According to ML-DFT-r2SCAN, the (111) face of NaCl in Pm-3m, #221 has an ionization potential of 6.84 eV.